ML estimates for possibly hypothetical materials (not first-principles results)

Calculations on the strontium copper niobium oxide Sr3CuNb2O9 (space group C2/m) with ML-r2SCAN (remark: without LO-TO splitting) yield a highest phonon wavenumber at q = 0 (without LO–TO splitting) of 843 cm-1.

With ML-r²SCAN+rVV10, we obtain for Ba4TiCo2Sb3As7 (space group P42/nmc) (remark: without LO-TO splitting) a highest phonon wavenumber at q = 0 (without LO–TO splitting) of 293 cm-1.

Calculations on Cu4CrSe5 (space group P4/mmm) with ML-r²SCAN+rVV10 (remark: without LO-TO splitting) yield a highest phonon wavenumber at q = 0 (without LO–TO splitting) of 294 cm-1.

With ML-r²SCAN+U, we obtain for the cobalt manganese oxide CoMnO2 (space group Pna21) (remark: without LO-TO splitting) a highest phonon wavenumber at q = 0 (without LO–TO splitting) of 576 cm-1.

With ML-r2SCAN, we obtain for CaZr2O5 (space group Cmcm) (remark: without LO-TO splitting) a highest phonon wavenumber at q = 0 (without LO–TO splitting) of 740 cm-1.

With ML-r2SCAN, we obtain for Ca4Ti5Si5O24 (space group P-1) (remark: without LO-TO splitting) a highest phonon wavenumber at q = 0 (without LO–TO splitting) of 1065 cm-1.

Calculations on KLi3Cu(C2O4)3 (space group C2/c) with ML-r²SCAN+U (remark: without LO-TO splitting) yield a highest phonon wavenumber at q = 0 (without LO–TO splitting) of 1754 cm-1.

With ML-r²SCAN+U, we obtain for the strontium zinc manganese fluoride SrZnMnF6 (space group P312) (remark: without LO-TO splitting) a highest phonon wavenumber at q = 0 (without LO–TO splitting) of 434 cm-1.

Calculations on DySnO3Cl (space group C2/m) with ML-r2SCAN (remark: without LO-TO splitting) yield a highest phonon wavenumber at q = 0 (without LO–TO splitting) of 701 cm-1.

With ML-r2SCAN, we obtain for Cs2Np2(PO4)F7 (space group P21/c) (remark: without LO-TO splitting) a highest phonon wavenumber at q = 0 (without LO–TO splitting) of 1106 cm-1.

Calculations on Ba8SnGe7O24 (space group Pnma) with ML-r2SCAN (remark: without LO-TO splitting) yield a highest phonon wavenumber at q = 0 (without LO–TO splitting) of 863 cm-1.

With ML-r²SCAN+rVV10, we obtain for the lithium thallium thorium sulfide Li2Tl2ThS4 (space group C2/m) (remark: without LO-TO splitting) a highest phonon wavenumber at q = 0 (without LO–TO splitting) of 403 cm-1.

With ML-r²SCAN+U, we obtain for YCoB2O6 (space group Pbcn) (remark: without LO-TO splitting) a highest phonon wavenumber at q = 0 (without LO–TO splitting) of 1374 cm-1.

Calculations on Cu2AsO4 (space group P-1) with ML-PBEsol+U (remark: without LO-TO splitting) yield a highest phonon wavenumber at q = 0 (without LO–TO splitting) of 831 cm-1.

With ML-r²SCAN+rVV10, we obtain for the potassium mercury chloride K4HgCl6 (space group R-3m) (remark: without LO-TO splitting) a highest phonon wavenumber at q = 0 (without LO–TO splitting) of 222 cm-1.

Calculations on GaOBr (space group R3m) with ML-HSE06+D3 (remark: without LO-TO splitting) yield a highest phonon wavenumber at q = 0 (without LO–TO splitting) of 674 cm-1.